Estimates, from a fitted model

IIRC the ML-estimated melting point of NbZnNi is around 1604 K.